Estimated by a model fitted to DFT

HfO2 in Pca21, In on Hf's site next to interstitial O | ML-estimated HSE06 (remark: shallow levels aren't counted) | (3-/-) charge transition level above the VBM: 2.47 eV
beta-Ga2O3 in C2/m, Ti on Ga's site next to interstitial C | ML-HSE06 (remark: shallow levels aren't counted) | (0/+) charge transition level below the CBM: 0.65 eV
4H-silicon carbide in P63mc, phosphorus-on-silicon substitution complexed with the vanadium interstitial | ML-predicted HSE06 (remark: shallow levels aren't counted) | (+/2+) charge transition level below the CBM: 1.48 eV
c-indium oxide, selenium–titanium defect pair (Se_O–Ti_In) | surrogate HSE06 | binding energy of the complex (positive if bound) for Fermi energy at the conduction band edge: 0.14 eV